A fitted model's guesses for real and hypothetical materials (not simulated directly):

Calculations on TiAuBi2 (space group P4/nmm) with ML-r2SCAN+rVV10 yield an electronic density of states at the Fermi level N(EF) of 0.543 per eV per atom.